Estimates, from a fitted model

For each compound: ML-estimated band gap [electron volts]; ML-estimated volume modulus [GPa]
Ga₂SiSnSe₆ | 2.0 33.1
Sc₂Bi₂As₂O₁₁ | 3.5 117
Cd₀.₀₆In₀.₉Se₀.₁As₀.₉₄ | 0.59 57
Sb₈Br₂O₁₁ | 2.9 29.5
Ce₃.₉₂Bi₀.₀₈Sb₂PtS₁₀ | 1.2 63
AlH₃Br₆ | 5.6 7.0
SbTeBr | 1.4 22.9
Cs2WO1.09Cl4.91 | 1.2 13.3
LaCd₂.₈₂Zn₀.₁₈P₃ | 0.80 61
orthorhombic DyFe₀.₉₄Sc₀.₀₆O₃ (No. 62) | 2.1 188
Ba(NH2)2 | 3.7 24.3
BaCa2Te3 | 3.3 36.8
Ca₃Ga₂Ge₂H₄ | 1.1 47.2
Sn₀.₈₈Ge₀.₁₂S | 1.2 33.2
BaMg₅Se₆ | 3.2 46.8
GaAs2S4 | 2.4 18.1